Predictions of a model fitted to DFT for materials that may not exist (not first-principles results):

[ML-DFT (r2SCAN)] CdAl4As4Se [Cm, no. 8], temperature: 300: mean lattice thermal conductivity with one isotope of each element at 300 K by the Boltzmann equation in r2SCAN = 12.4 W/(m K)
[ML-DFT (r2SCAN)] YSnRh10 [R3m]: formation energy = -0.23 eV/atom
[ML-DFT (r2SCAN)] Mg7In4Sn [P-3m1], (10-10) surface: surface energy = 0.58 J/m2
[ML-DFT (PBEsol)] (0001)-oriented Y2Cu6Zn surface [P-3m1, no. 164]: surface energy = 1.42 J/m2
[ML-r2SCAN and r2SCAN+rVV10] Li3Sb (lithium antimonide) [P6_3/mmc, no. 194]: static dielectric constant = 12.6
[ML-DFT (r2SCAN)] (111)-oriented Ca2ZnCrO6 surface [P2_1/c, no. 14]: ionization energy = 6.34 eV
[ML-r2SCAN with HSE06 band edges] PbZrO3 (PZO) [Pbam, no. 55], Co_Pb center (remark: further charges may be stable): transition level above valence band (0/-1) = 2.87 eV
[ML-DD-RSH-CAM] Rb2PaTaO6 [P4mm, no. 99], H_i center (remark: further charges may be stable): transition level above valence band (0/-1) = 5.20 eV
[ML-DFT (r2SCAN)] zirconium-tantalum-aluminum-silicon glass (59 at.% Zr, 26 at.% Ta, 9 at.% Al and 6 at.% Si) (remark: a learned potential made the glass; the modulus is about 15% above a fully relaxed glass's): Young's modulus = 95 GPa
[ML-DFT (r2SCAN)] amorphous Sb89Al11 oxide (remark: a learned potential made the glass): formation energy = -1.89 eV/atom
[ML-DFT (r2SCAN)] Li3Ca2F7 [I4/mmm, no. 139]: hole mass = 4.5 m_e
[an ML model of a learned potential] amorphous As50Si9S37Se4: density = 3.21 g/cm³
[ML-DFT (r2SCAN)] Mg3HfPt2 [Pmc2_1, no. 26]: formation energy = -0.77 eV/atom
[ML-r2SCAN+rVV10] KMg4Sb3 [P4/mmm, no. 123]: shear modulus = 15.5 GPa
[ML-DFT (r2SCAN)] V8AsP4C3 [Pm, no. 6]: predicted band gap = 0.00 eV
[ML-r2SCAN+rVV10] Ca3SbAsS8 [R-3c, no. 167] (remark: without LO-TO splitting): highest zone-center phonon frequency = 379 cm-1
[ML-hybrid DFT (HSE06)] B8H8O2 [P21/c], H vacancy (remark: further charges may be stable): transition level above valence band (+1/0) = 2.13 eV
[ML-DFT (r2SCAN)] Zn3VSeTe3 [R3m], at 300 K: isotopically pure lattice thermal conductivity = 9.0 W/(m K)
[ML-DFT (r2SCAN)] CaMgPtGa [Amm2, no. 38]: plasma frequency = 4.48 eV
[ML-PBEsol+U] Ca18La4Sn6N18O5 [P-6m2, no. 187] (remark: without LO-TO splitting): highest zone-center phonon frequency = 676 cm-1
[ML-r2SCAN with hybrid band edges] film of a-Ge0.7Si0.3O2 on Ga2AsP (remark: a learned potential made the glass; this method failed a lab check): electron barrier = 1.24 eV
[ML-DFT (r2SCAN)] SeO3 [Pnma] (remark: without LO-TO splitting): highest zone-center phonon frequency = 998 cm-1
[an ML model of a dielectric-dependent hybrid+SOC] NaSbO3/PbSnO3 heterostructure, pseudomorphic on PrScO3(001) (remark: this method failed a lab check): hole barrier from the first layer into the second = -1.04 eV
[ML-DFT (r2SCAN)] (11-1)-oriented Mg9Zn2InSe12 surface [Cm, no. 8]: surface energy = 0.47 J/m2